Surrogate-model predictions

At the surrogate r2SCAN+rVV10 level, PdHg (110) deposited on SnS2 (0001) (remark: this method failed a lab check: work of separation) shows an interface separation energy of 0.56 J/m2.